Surrogate-model predictions for possibly hypothetical materials (not first-principles results).

formula  space group  functional  shear modulus [GPa]
cubic Ba2CoTaO6  Fm-3m  ML-DFT-r2SCAN  110
orthorhombic LiInGe2O6  Pmc2_1  ML-DFT-r2SCAN  57
orthorhombic Rb2Mg3S4  Ibam  ML-r2SCAN+rVV10  15.9
cubic Fr2RbScF6  Fm-3m  ML-DFT-r2SCAN  14.0
hexagonal InBO2  P-6m2  ML-r2SCAN+rVV10  19.2
tetragonal Rb2V4O9  P4_2/m  ML-r2SCAN+U  22.6
NaCO2N4  C2/c  ML-DFT-r2SCAN  11.7
CoPtS4  P2/m  ML-r2SCAN+rVV10  34.1
Y2ZrCo2  Immm  ML-DFT-r2SCAN  28.2
tetragonal CsHf7Th7Ta13Nb8N42  P4mm  ML-DFT-r2SCAN  98
tetragonal La2ZrRh4Ga3  P-4m2  ML-DFT-r2SCAN  28.6
tetragonal Ti4MnRh5  P4/mmm  ML-DFT-r2SCAN  57
rhombohedral Ce6Si3SnC2  R-3m  ML-r2SCAN+rVV10  36.2
HgBPO5  P3221  ML-r2SCAN+rVV10  44.1
orthorhombic Sc9Co6Cu2  Fmmm  ML-DFT-r2SCAN  46.6
monoclinic Tl4B2PbSe10  P2_1/c  ML-DFT-r2SCAN  8.2